These calculated values have been blurred a little, so none is exact

| formula | case | method | result |
|---|---|---|---|
| baddeleyite-type HfO₂ | pair made of an oxygen vacancy defect and a fluorine substitutional on oxygen | approximate HSE | charge-state transition level (0/-1) referenced to the VBM 5.81 eV |
| w-AlN | pair made of a zirconium substitutional on aluminum and a titanium substitutional on aluminum | approximate HSE | association energy (Fermi energy at mid-gap, energy released on pairing) -0.6 eV |